Machine-learning estimates for materials that may not exist:

crystal & space group & functional & effective mass of electrons [mₑ] \\
\hline
ordered FrI0.25Cl0.75 & Cmmm & ML-r2SCAN+rVV10 & 0.36 \\